Estimates, from a fitted model

Columns: ML-estimated band gap energy [electronvolts]; ML-estimated energy of formation [eV/atom]; ML-estimated bulk modulus [GPa]; ML-estimated Debye temperature θ_D [kelvins]; ML-estimated average volume per atom [Å³/atom]
LiGaI4O12 (space group P-1): 4.22, -0.76, 33.9, 259, 14.3
Sr₁₂Sn₁₇(B₄O₂₉)₂: 4.19, -2.53, 129, 442, 12.9
Cs4BiTe7As3: 0.41, -0.59, 16.6, 126, 40
Pb0.98Ca0.02TiO3: 3.63, -2.53, 75, 315, 12.9
RbHgAs: 0.17, -0.39, 28.7, 159, 32
SbSe₀.₉₇S₀.₀₃I: 1.65, -0.27, 20.9, 137, 31
Hf₀.₇Sn₀.₃O₂: 4.99, -3.28, 208, 496, 11.8
PCu₃SeO₃: 2.13, -1.16, 78, 303, 13.3
CaAgSb₃As₃P: 0.63, -0.29, 50, 226, 25
BaLi₂GeO₄: 5.62, -2.53, 79, 424, 13.0
Cs₂Mg₃Br₈: 6.15, -1.93, 14.3, 138, 34
In0.95Al0.05Se: 1.34, -0.63, 32.1, 174, 28
Mg₃₂Si₁₆O₅₇.₉₆I₅.₀₄: 6.43, -3.06, 115, 600, 12.6
ScAgGeS₄: 2.09, -1.01, 55, 271, 21
Mo0.9W0.1S2: 1.94, -0.98, 54, 303, 17.7
K0.37Na0.63AsSe2: 1.93, -0.62, 18.2, 174, 28
Cs₂Sn₂Hg₃Se₈: 1.90, -0.62, 17.3, 127, 33
Mg₀.₁₅MoPb₀.₈₅O₃: 1.28, -1.84, 112, 334, 13.3
AgCd₄InSe₆: 1.43, -0.60, 48.6, 179, 27
K₂Ga₃Ag₀.₅Cu₀.₅Se₆: 1.77, -0.93, 30.4, 203, 27
Ce₂.₇Y₀.₃TaO₇: 2.79, -3.69, 133, 393, 14.3
Mg₀.₉Ba₀.₁Ga₂Se₄: 2.92, -1.00, 39.1, 233, 25
Sb₂Te₂.₄₂S₀.₅₈: 0.41, -0.16, 37.8, 172, 31